PbBr2·6H2O in P321
functional: ML-r2SCAN and r2SCAN+rVV10
ε_∞: 2.95

MgSc2TiS6 in C2/m
functional: ML-r2SCAN
electronic contribution to the dielectric constant from r2SCAN: 8.3

SnPb4TeS4 in R3m
functional: ML-r2SCAN+rVV10 and HSE06
ε_∞: 17.4

KCsSb in Pnma
functional: ML-HSE06
ε_∞: 5.98

B2O3 in Ia-3
functional: ML-r2SCAN
ε_∞: 2.20

CdCa2P2 in Cmc21
functional: ML-r2SCAN
electronic contribution to the dielectric constant from r2SCAN: 8.2

V2ThSrO8 in I-4m2
functional: ML-r2SCAN
electronic contribution to the dielectric constant from r2SCAN: 3.85

Tm3AlO6 in R-3
functional: ML-r2SCAN
ε_∞: 3.67

Ca2Y2Sc2ZrSnO12 in Pc
functional: ML-r2SCAN
ε_∞: 4.16

Hf4La2NaK3Te4O26 in Pc
functional: ML-r2SCAN
ε_∞: 3.70

Mg2Fe2Bi2O7 in P-1
functional: ML-r2SCAN and r2SCAN+rVV10
ε_∞: 5.52

K2GeO3 (potassium metagermanate) in Cmc21
functional: ML-HSE06
ε_∞: 2.54

MoTl4O5 in I4
functional: ML-r2SCAN
ε_∞: 6.98

TaSc15Bi16O48 in R3
functional: ML-r2SCAN
electronic contribution to the dielectric constant from r2SCAN: 6.08

SrF2 (strontium fluoride) in P6222
functional: ML-HSE06
ε_∞: 2.14

GaMgAgS3 in Cmmm
functional: ML-r2SCAN and r2SCAN+rVV10
ε_∞: 5.93